an ML model of a learned potential predicts that a-Si-La-Mg-O (cation ratio Si:La:Mg = 64:25:11) has a dens. of 3.46 g/cc.
ML-r2SCAN+rVV10 gives GeTi2Se6 [C2/m] a shear modulus G of 19.3 GPa.
ML-r2SCAN with HSE06 band edges predicts that O replacing F in BaZnGaF₇ [P2₁/c] (under the most favorable growth conditions for the defect) (remark: further charges may be stable) has a defect formation energy at mid-gap of 1.37 eV.
ML-r²SCAN predicts that an amorphous SiO₂/HfO₂ stack with a layer of yttrium oxide at a cation areal density of 3.6×10¹⁴ cm⁻² (remark: a learned potential made the glass; this method failed a lab check; the HfO2 is largely crystalline) has a change in threshold voltage of -0.389 V.
ML-r2SCAN+U predicts that VTiNbO₆ [P4₂nm] has a hole eff. mass of 11.4 m0.
ML-r2SCAN+rVV10 predicts that a-Y-La-Ti-O (cation ratio Y:La:Ti = 43:38:19) (remark: a learned potential made the glass) has an energy of formation of -3.72 eV atom⁻¹.
ML-r²SCAN gives a neutral Ru vacancy in Al3Ru8Sn5 [P4/mmm] (Ru-rich) a defect formation energy of 0.49 eV.
ML-r2SCAN+rVV10 with HSE06 band edges gives a F4̄3m SiC(110)/C2/m BiSe₂(100) heterostructure a VBO (SiC relative to BiSe₂) of -1.05 eV.
ML-HSE06 gives Sr₂HfNb₂MoO₁₂ [P3] (remark: without LO-TO splitting) a maximum zone-center phonon frequency (no LO-TO splitting) of 842 cm^-1.
ML-r2SCAN+rVV10 predicts that the (210) surface of olivine-type Ca₂SiS₄ (from the bulk band edges) has an ionization energy of 6.38 eV.
ML-r²SCAN predicts that amorphous Al36Ti35Si29 oxide (remark: a learned potential made the glass) has a ΔEf of -3.02 eV atom⁻¹.
ML-r2SCAN+rVV10 predicts that the PdTe₂/1L MoS₂ junction has an unrelaxed work of adhesion of 0.28 J/m2.
an ML model of a dielectric-dependent hybrid + spin-orbit coupling gives the junction between Ba₀.₅Sr₀.₅TiO₃ and KNb₀.₅Sb₀.₅O₃, coherently strained to (001)-oriented SrTiO₃ (remark: this method failed a lab check) a VBO (Ba₀.₅Sr₀.₅TiO₃ relative to KNb₀.₅Sb₀.₅O₃) of 0.80 eV.
ML-r²SCAN predicts that the (103) surface of CuSr₂O₃ [Immm] (from the bulk band edges) has an ionization energy of 3.67 eV.
an ML model of the study of adsorption in HSE06+D4 (starting from r2SCAN's structures) gives the (100) surface of SrZrO₃ [I4/mcm] an E_ads of OH (HSE06+D4) of 0.88 eV.
ML-r²SCAN gives Sr3CdNi12Sb4As7 [Pca21] a bare plasma frequency ωpl of 2.84 eV.